# Neural-network predictions for possibly hypothetical materials (not calculations)

C2/m As$_2$Te$_3$(100) contacted by P6$_3$/mmc Ti$_3$SiC$_2$(0001)
functional: ML-r2SCAN+rVV10 with HSE06 band edges
remark: this method failed a lab check
electron barrier: 0.23 eV

P2$_1$/c Bi$_2$O$_3$(010) contacted by Pm$\bar{3}$m VRh$_3$(110)
functional: ML-r2SCAN+rVV10 with HSE06 band edges
remark: this method failed a lab check
electron barrier: 1.04 eV

Fm-3m Pt(100) on R-3m RbNdSe2(0001)
functional: ML-r2SCAN+rVV10 with HSE06 band edges
remark: this method failed a lab check; 4f levels left out
electron barrier: 2.45 eV

R$\bar{3}$m Bi$_2$GeTe$_4$(0001) contacted by P$\bar{6}$2m Pd$_2$Si(0001)
functional: ML-r2SCAN+rVV10 with HSE06 band edges
remark: this method failed a lab check
electron barrier: -0.42 eV

Fm-3m Ni(110) on Pnma Sb2Se3(100)
functional: ML-r2SCAN+rVV10 with HSE06 band edges
remark: this method failed a lab check
electron barrier: 0.66 eV

P6$_3$/mmc Al$_5$C$_3$N(0001) contacted by Imm2 Cu$_2$SnTe$_3$(010)
functional: ML-r2SCAN+rVV10 with HSE06 band edges
remark: this method failed a lab check
electron barrier: 1.41 eV

P-6m2 WC(10-10) on Ibam SiS2(100)
functional: ML-r2SCAN+rVV10 with HSE06 band edges
remark: this method failed a lab check
electron barrier: 2.22 eV

P$\bar{3}$m1 Er$_2$O$_2$Se(0001) contacted by P6$_3$/mmc PtSn(10$\bar{1}$0)
functional: ML-r2SCAN+rVV10 with HSE06 band edges
remark: this method failed a lab check; 4f levels left out
electron barrier: 1.64 eV